Estimated by a model fitted to DFT

[estimated HSE06] c-Si, nearest-neighbor pair of a Ni interstitial and a S atom occupying a Si site: complex binding energy, S_Si(0) + Ni_i(0) → S_Si–Ni_i(0) = 0.43 eV
[estimated HSE06] 4H-SiC (P63mc), 1NN complex of a vacancy on the C sublattice with the Zn_Si substitutional defect: complex binding energy for total charge +1 = 2.48 eV
[surrogate HSE06] zinc-blende InP (F-43m), Be on In's site next to F on P's site: binding energy with pair and constituents neutral = 1.8 eV
[surrogate HSE06] wurtzite GaN (P63mc), Ag_Ga substitution next to Be at a Ga site: binding energy (positive if they attract) (Ag_Ga(+1) + Be_Ga(0) → Ag_Ga–Be_Ga(+1)) = 0.72 eV